Surrogate-model predictions

formula	method	remark	work per unit area to separate the interface into two free surfaces [J/m^2]
film of face-centered cubic Au(100) on orthorhombic Zn2SnO4(010) [spinel (110)]	estimated r2SCAN+rVV10	this method failed a lab check: work of separation	1.51
Cmcm ScGe(001) on P6/mmm TaB2(0001)	estimated r2SCAN+rVV10	-	3.34